Learned estimates of DFT results for known or invented materials (not calculations).

With ML-HSE06 with spin–orbit coupling, we obtain for Al0.25Ga0.75As0.6875P0.3125/Ge on GaAs(001) (remark: this method failed a lab check) a barrier height for electrons going from Al0.25Ga0.75As0.6875P0.3125 to Ge of -0.25 eV.

Calculations on the InAs/In0.875Al0.125As0.1875P0.8125 interface (substrate: InP(001)) with ML-HSE06 with spin–orbit coupling (remark: this method failed a lab check) yield a barrier height for electrons going from InAs to In0.875Al0.125As0.1875P0.8125 of 0.56 eV.

With ML-HSE06 with spin–orbit coupling, we obtain for the In0.8125Al0.1875As0.75P0.25/InxGa1−xAs (x = 0.375) interface (substrate: AlAs0.25Sb0.75(001)) (remark: this method failed a lab check) a barrier height for electrons going from In0.8125Al0.1875As0.75P0.25 to In0.375Ga0.625As of -0.25 eV.

With ML-HSE06 with spin–orbit coupling, we obtain for the In0.1875Al0.6875Ga0.125As0.5Sb0.5/InxAl1−xAs (x = 0.25) interface (substrate: In0.75Al0.25As(001)) (remark: this method failed a lab check) a barrier height for electrons going from In0.1875Al0.6875Ga0.125As0.5Sb0.5 to In0.25Al0.75As of -0.24 eV.

Calculations on the Si1−xGex (x = 0.9375)/Hg0.0625Zn0.9375Se0.875Te0.125 interface (substrate: Ge(110)) with ML-HSE06 with spin–orbit coupling (remark: this method failed a lab check) yield a barrier height for electrons going from Si0.0625Ge0.9375 to Hg0.0625Zn0.9375Se0.875Te0.125 of 0.01 eV.

With ML-HSE06 with spin–orbit coupling, we obtain for the In0.0625Al0.5Ga0.4375As/InxAl1−xAs (x = 0.5) interface (substrate: GaAs(001)) (remark: this method failed a lab check) a barrier height for electrons going from In0.0625Al0.5Ga0.4375As to In0.5Al0.5As of -0.26 eV.

With ML-HSE06 with spin–orbit coupling, we obtain for the In0.75Ga0.25As0.8125P0.1875/Al0.0625Ga0.9375As0.6875Sb0.3125 interface (substrate: In0.5Ga0.5As(001)) (remark: this method failed a lab check) a barrier height for electrons going from In0.75Ga0.25As0.8125P0.1875 to Al0.0625Ga0.9375As0.6875Sb0.3125 of 0.40 eV.

With ML-HSE06 with spin–orbit coupling, we obtain for the Hg0.3125Cd0.25Mg0.4375S/ZnSe interface (substrate: Cd0.4375Mg0.5625S(001)) (remark: this method failed a lab check) a barrier height for electrons going from Hg0.3125Cd0.25Mg0.4375S to ZnSe of 0.70 eV.

With ML-HSE06 with spin–orbit coupling, we obtain for AlAs0.6875P0.3125/In0.1875Al0.6875Ga0.125P on In0.0625Ga0.9375P(001) (remark: this method failed a lab check) a barrier height for electrons going from AlAs0.6875P0.3125 to In0.1875Al0.6875Ga0.125P of 0.08 eV.

Calculations on the Hg0.3125Zn0.3125Cd0.375S0.1875Se0.8125/InxAl1−xAs (x = 0.3125) interface (substrate: InP(001)) with ML-HSE06 with spin–orbit coupling (remark: this method failed a lab check) yield a barrier height for electrons going from Hg0.3125Zn0.3125Cd0.375S0.1875Se0.8125 to In0.3125Al0.6875As of 1.07 eV.

Calculations on the In0.125Ga0.875As0.1875Sb0.8125/In0.8125Ga0.1875As0.875Sb0.125 interface (substrate: GaSb(001)) with ML-HSE06 with spin–orbit coupling (remark: this method failed a lab check) yield a barrier height for electrons going from In0.125Ga0.875As0.1875Sb0.8125 to In0.8125Ga0.1875As0.875Sb0.125 of -0.58 eV.

Calculations on CdS0.75Te0.25/Ge on InP(110) with ML-HSE06 with spin–orbit coupling (remark: this method failed a lab check) yield a barrier height for electrons going from CdS0.75Te0.25 to Ge of -0.09 eV.

With ML-HSE06 with spin–orbit coupling, we obtain for the AlxGa1−xSb (x = 0.9375)/In0.4375Al0.4375Ga0.125Sb interface (substrate: InP(001)) (remark: this method failed a lab check) a barrier height for electrons going from Al0.9375Ga0.0625Sb to In0.4375Al0.4375Ga0.125Sb of -0.04 eV.

Calculations on the MgS1−xTex (x = 0.0625)/Al0.0625Ga0.9375As0.75Sb0.25 interface (substrate: InP(001)) with ML-HSE06 with spin–orbit coupling (remark: this method failed a lab check) yield a barrier height for electrons going from MgS0.9375Te0.0625 to Al0.0625Ga0.9375As0.75Sb0.25 of -0.73 eV.

Calculations on the Al0.4375Ga0.5625P0.6875Sb0.3125/AlAs1−xPx (x = 0.4375) interface (substrate: GaAs0.9375Sb0.0625(001)) with ML-HSE06 with spin–orbit coupling (remark: this method failed a lab check) yield a barrier height for electrons going from Al0.4375Ga0.5625P0.6875Sb0.3125 to AlAs0.5625P0.4375 of -0.32 eV.

With ML-HSE06 with spin–orbit coupling, we obtain for the Ge/InxGa1−xP (x = 0.375) interface (substrate: AlAs0.8125P0.1875(001)) (remark: this method failed a lab check) a barrier height for electrons going from Ge to In0.375Ga0.625P of 0.22 eV.